In place of calculations or measurements, all entries below give a machine-learned model's estimate of what the named method would yield. Some random noise has been added.

For the O_i-F_i associate in HfSiO4 (hafnium orthosilicate) (I41/amd), the pair binding energy for neutral pair from neutral constituents (isolated defects minus complex) at the surrogate HSE level of theory is 0.7 eV.
Estimated binding energy (drop in energy from two distant neutral defects to one neutral pair) for a defect pair in molybdenum diselenide monolayer with Au occupying one Mo site next to the Cl adatom (surrogate HSE): 1.4 eV.
For the binding energy Eb (positive if bound) for neutral pair from neutral constituents for the N_i–Hf_i center in beta-Ga2O3, the surrogate HSE value is 3.90 eV.
For the Fe_i-Pt_i associate in ceria (CeO2), surrogate HSE gives the binding energy for neutral defects (positive means attraction) as 0.6 eV.
